Surrogate-model predictions

When the Ca_Hf-Co_i pair in monoclinic HfO2 is calculated with ML-estimated HSE06, the neutral complex dissociation energy is 5.88 eV.